| Compound | Symmetry | Case | Method | Surface energy σ [J/m2] |
|---|---|---|---|---|
| barium lanthanum niobium oxide (Ba2La4Nb2O13) | P-1 | (110) facet | ML-r2SCAN meta-GGA | 0.83 |